{"compound": "AgAs2S2Y3 (0 0 1) surface", "space_group": "P-4m2, tetragonal", "method": "ML-r2SCAN+rVV10", "ionization potential (IP) [eV]": 5.09}
{"compound": "Ag3Sn (100) (Pmmn) contact on CdCN2 (01-12) (R-3m)", "method": "ML-r2SCAN+rVV10 with HSE06 band edges", "remark": "this method failed a lab check", "n-type Schottky barrier [eV]": 2.18}
{"compound": "Ga3BO6", "space_group": "Pnma", "method": "ML-r2SCAN+U and HSE06", "ε∞": 3.54}
{"compound": "Fd-3m ScNi2(100) on P-4m2 AlInAs2(100) [zincblende (110)]", "method": "ML-r2SCAN+rVV10 with HSE06 band edges", "remark": "this method failed a lab check", "n-type Schottky barrier [eV]": 0.54}
{"compound": "Mo (110) (Im-3m) contact on SnF3 (100) (Fm-3m)", "method": "ML-r2SCAN+rVV10 with HSE06 band edges", "remark": "this method failed a lab check", "n-type Schottky barrier [eV]": 1.22}
{"compound": "largely disordered IrSc on amorphous Al2O3", "method": "ML-r2SCAN meta-GGA", "remark": "a learned potential made the glass", "unrelaxed work of adhesion [J m-2]": 4.22}
{"compound": "Cs10Li3Zn12Sn2P15", "space_group": "R-3m", "method": "ML-HSE06 hybrid DFT", "estimated VBM–CBM gap [eV]": 1.03}
{"compound": "AgCa2Ni2", "space_group": "P4mm, tetragonal", "method": "ML-r2SCAN meta-GGA", "bulk modulus K [GPa]": 56}